* ruthenium diboride/3C-SiC(100) Schottky contact: ML-r2SCAN with HSE06 band edges (remark: this method failed a lab check) Schottky barrier to the conduction band 0.6 eV
* ZrGa₂/silicon(110) Schottky contact, with Cl segregated at the interface: ML-r2SCAN with HSE06 band edges (remark: this method failed a lab check) Schottky barrier to the conduction band 0.3 eV